Estimates, from a fitted model

# ML-estimated elastic stiffness constant C44 [GPa]; ML-estimated energy of formation [eV/atom]
SrLi6Zn3Br2I12: 9, -1.32
Gd3Rh10S3B2: 52, -0.87
La2Ir2O7: 71, -2.30
Mn5Si0.09Ge2.91: 49, -0.21
GeRh3: 90, -0.36
LuIn12: 15, -0.15
Mn3Nb5Ta3: 58, -0.09
Mg3B0.04Al1.96Si3O12: 90, -3.26
HfTa1.6Nb0.4: 34, -0.06
S2Al6.06Ga14.14: 31, -0.18
Co2.89Al0.11O4: 100, -1.42
Ge0.7Sn0.3: 44, 0.03
Ho0.2Tb0.8: 23, -0.08
phosphorus monoxide: 11, -1.60
LuO12: 7.4, -0.51
Fe3Bi7: 19, 0.11